Neural-network predictions for known or invented materials (not first-principles results)

We ran ML-HSE06 on Pd<sub>3</sub>Ag<sub>2</sub>S in P4<sub>1</sub>32 and found that its predicted band gap is 0.0 eV. We ran ML-r2SCAN with HSE06 band edges on Ge (111) covered by Cu<sub>3</sub>Se<sub>2</sub> (remark: this method failed a lab check) and found that its Schottky barrier to the conduction band is 0.5 eV. We ran ML-r2SCAN+rVV10 on Si0.54Ge0.39B0.07O1.965 glass (remark: a learned potential made the glass) and found that its ρ is 2.8 g/cc. We ran ML-r2SCAN on amorphous (ZrO<sub>2</sub>)<sub>0.566</sub>(Bi<sub>2</sub>O<sub>3</sub>)<sub>0.205</sub>(TiO<sub>2</sub>)<sub>0.229</sub> (remark: a learned potential made the glass) and found that its static dielectric constant ε<sub>0</sub> is 26. We ran ML-r2SCAN on amorphous Sc<sub>0.66</sub>Si<sub>0.34</sub>O<sub>1.09</sub>N<sub>0.38</sub> (remark: a learned potential made the glass) and found that its predicted band gap (tail states included) is 3.2 eV. When a Br<sub>Te</sub> center in Cu<sub>2</sub>MgSiTeSe<sub>3</sub> in Cm (in the growth that favours it most) is calculated with ML-r2SCAN with HSE06 band edges (remark: further charges may be stable), the formation energy with the Fermi level at midgap is 1.2 eV. We ran ML-r2SCAN on Ba24Sr7PbO32 in R3m and found that its high-frequency dielectric constant ε<sub>∞</sub> is 3.9. We ran ML-HSE06 on Gd6PtCl10 in P-1, No. 2 and found that its predicted band gap is 1.0 eV. When the Ba<sub>3</sub>P<sub>14</sub> (010)/Ca<sub>3</sub>GeO (121) interface is calculated with ML-r2SCAN+rVV10 with HSE06 band edges, the valence band offset E<sub>v</sub>(Ba<sub>3</sub>P<sub>14</sub>) − E<sub>v</sub>(Ca<sub>3</sub>GeO) is -2.1 eV. We ran ML-r2SCAN+rVV10 on amorphous Al61Zn32Zr7 oxide (remark: a learned potential made the glass) and found that its ρ is 4.0 g/cc. When C<sub>16</sub>H<sub>12</sub>BrClAs<sub>2</sub>S in P-1 is calculated with ML-r2SCAN+rVV10, the m<sub>h</sub>* is 9 mₑ. We ran ML-r2SCAN on crystalline HfWN2 on amorphous SiO2 (remark: a learned potential made the glass) and found that its unrelaxed work of separation is 0.7 J/m². We ran ML-HSE06 on Ag<sub>2</sub>Ni<sub>3</sub>Mn<sub>3</sub>FePd(PO<sub>4</sub>)<sub>6</sub> in C2 and found that its predicted band gap is 2.5 eV. When the Hf<sub>6</sub>PdAu (201) surface in Pm-3 is calculated with ML-r2SCAN, the surface energy is 2.0 J/m². We ran ML-RPBE on the (0001) surface of Ag2Sn in P-3m1 and found that its DFT-RPBE adsorption energy E<sub>ads</sub> of N is 2.0 eV. We ran ML-r2SCAN on Si<sub>3</sub>PtB<sub>4</sub> in Amm2 and found that its formation energy per atom is 0.0 eV/atom. We ran ML-r2SCAN on KHf20HSe8 in Pm and found that its predicted band gap is 0.0 eV. When Sr<sub>5</sub>Bi<sub>2</sub>OTe in P4/mmm is calculated with ML-r2SCAN+rVV10, the m<sub>h</sub>* is 0.3 mₑ. We ran ML-r2SCAN on La<sub>2</sub>Pd<sub>2</sub>AuGa<sub>3</sub> in Cmmm and found that its plasma frequency ω<sub>p</sub> is 4.1 eV. We ran ML-DD-RSH-CAM on a V<sub>O</sub> center in neodymium oxide fluoride in P2<sub>1</sub>/c (remark: further charges may be stable; 4f levels left out) and found that its E(0/-) - E<sub>VBM</sub> is 6.9 eV. When ordered Mg<sub>3</sub>Sb<sub>0.5</sub>As<sub>1.5</sub> in P2<sub>1</sub>/m is calculated with ML-r2SCAN+rVV10, the shear modulus μ is 24 GPa. When Ti<sub>2</sub>GaN (0001)/Sm<sub>2</sub>O<sub>2</sub>Te (101) is calculated with ML-r2SCAN+rVV10 (remark: this method failed a lab check), the work of separation is 1.6 J/m². We ran ML-r2SCAN+rVV10, quasi-harmonic to first order on Bi<sub>15</sub>Sb<sub>22</sub> in P-43m and found that its r²SCAN orientation-averaged coefficient of linear thermal expansion at 300 K is 10 ppm/K. When a NiSi<sub>2</sub> (110) contact on SrBi<sub>2</sub>O<sub>4</sub> (100) is calculated with ML-r2SCAN+rVV10 with HSE06 band edges (remark: this method failed a lab check), the Schottky barrier to the conduction band is 1.4 eV. We ran ML-r2SCAN+rVV10 with HSE06 band edges on the SrNb<sub>2</sub>O<sub>6</sub> (010)/PbF<sub>2</sub> (111) interface and found that its valence band offset E<sub>v</sub>(SrNb<sub>2</sub>O<sub>6</sub>) − E<sub>v</sub>(PbF<sub>2</sub>) is 0.1 eV. We ran ML-r2SCAN+rVV10 on the niobium dioxide fluoride (010) surface in Cc and found that its VBM depth below vacuum is 8.3 eV. When BaMg<sub>3</sub>TiN<sub>4</sub> in Cm is calculated with ML-r2SCAN, the electron band mass is 1.4 mₑ. We ran ML-DD-RSH-CAM on a Ti<sub>Al</sub> center in Al<sub>4</sub>ZrCN<sub>4</sub> in R3m (remark: further charges may be stable) and found that its E(0/-) - E<sub>VBM</sub> is 2.5 eV. When amorphous (SiO<sub>2</sub>)<sub>0.684</sub>(Al<sub>2</sub>O<sub>3</sub>)<sub>0.25</sub>(Sc<sub>2</sub>O<sub>3</sub>)<sub>0.066</sub> is calculated with ML-HSE06 (remark: a learned potential made the glass), the predicted band gap (tail states included) is 5.6 eV. When the YScGa<sub>2</sub>B (010) surface in Cm is calculated with ML-r2SCAN, the E<sub>vac</sub> − E<sub>F</sub> is 4.0 eV. When the KF (100)/Ge<sub>2</sub>As<sub>2</sub>Te<sub>5</sub> (0001) interface is calculated with ML-r2SCAN+rVV10 with HSE06 band edges, the valence band offset E<sub>v</sub>(KF) − E<sub>v</sub>(Ge<sub>2</sub>As<sub>2</sub>Te<sub>5</sub>) is -3.3 eV. When Zn<sub>2</sub>BAsN<sub>4</sub> in Pc is calculated with ML-r2SCAN, the incompressibility is 210 GPa.